# Predictions of a model fitted to DFT for real and hypothetical materials

the NaSbO3/PbZrxTi1−xO3 (x = 0.25) heterojunction on PbZr0.75Ti0.25O3(001) was studied in an ML model of a dielectric-dependent hybrid + SOC (remark: this method failed a lab check), where its hole barrier from NaSbO3 into PbZr0.25Ti0.75O3 equals -1.37 eV.
Within an ML model of a dielectric-dependent hybrid + SOC, the SrHfxTi1−xO3 (x = 0.75)/KxAg1−xTaO3 (x = 0.5) heterojunction on LaInO3(001) (remark: this method failed a lab check) is found to have a hole barrier from SrHf0.75Ti0.25O3 into K0.5Ag0.5TaO3 of -0.43 eV.
Within an ML model of a dielectric-dependent hybrid + SOC, the CaZrO3/SrZrxSn1−xO3 (x = 0.5) heterojunction on CaHf0.25Sn0.75O3(001) (remark: this method failed a lab check) is found to have a hole barrier from CaZrO3 into SrZr0.5Sn0.5O3 of 0.28 eV.
Within an ML model of a dielectric-dependent hybrid + SOC, CaTiO3/AgTa0.5Sb0.5O3 on SrGeO3(001) (remark: this method failed a lab check) is found to have a hole barrier from CaTiO3 into AgTa0.5Sb0.5O3 of -0.33 eV.
Within an ML model of a dielectric-dependent hybrid + SOC, the PbTiO3/BaZrO3 heterojunction on LaInO3(001) (remark: this method failed a lab check) is found to have a hole barrier from PbTiO3 into BaZrO3 of 1.31 eV.
the β-Al1.5In0.25Ga0.25O3/β-(AlxGa1−x)2O3 (x = 0.375) heterojunction on β-AlGaO3(−201) was studied in an ML model of a dielectric-dependent hybrid + SOC (remark: this method failed a lab check), where its hole barrier from β-Al1.5In0.25Ga0.25O3 into β-Al0.75Ga1.25O3 equals 0.01 eV.
Within an ML model of a dielectric-dependent hybrid + SOC, the KNbO3/BiAlO3 heterojunction on NdScO3(001) (remark: this method failed a lab check) is found to have a hole barrier from KNbO3 into BiAlO3 of -0.34 eV.
Within an ML model of a dielectric-dependent hybrid + SOC, the GdLuxY1−xO3 (x = 0.5)/KNbO3 heterojunction on BiInO3(001) (remark: this method failed a lab check) is found to have a hole barrier from GdLu0.5Y0.5O3 into KNbO3 of -0.06 eV.
Within an ML model of a dielectric-dependent hybrid + SOC, the SrZrO3/SrxPb1−xHfO3 (x = 0.5) heterojunction on AgNbO3(001) (remark: this method failed a lab check) is found to have a hole barrier from SrZrO3 into Sr0.5Pb0.5HfO3 of -1.27 eV.
Within an ML model of a dielectric-dependent hybrid + SOC, the AgTaO3/PbSnxTi1−xO3 (x = 0.25) heterojunction on LaScO3(001) (remark: this method failed a lab check) is found to have a hole barrier from AgTaO3 into PbSn0.25Ti0.75O3 of -0.30 eV.
Within an ML model of a dielectric-dependent hybrid + SOC, the β-Al1.25In0.5Ga0.25O3/β-Al0.75In0.5Ga0.75O3 heterojunction on β-AlGaO3(010) (remark: this method failed a lab check) is found to have a hole barrier from β-Al1.25In0.5Ga0.25O3 into β-Al0.75In0.5Ga0.75O3 of -0.19 eV.
Within an ML model of a dielectric-dependent hybrid + SOC, the KxAg1−xTaO3 (x = 0.5)/CaZrO3 heterojunction on NaNbO3(001) (remark: this method failed a lab check) is found to have a hole barrier from K0.5Ag0.5TaO3 into CaZrO3 of 0.63 eV.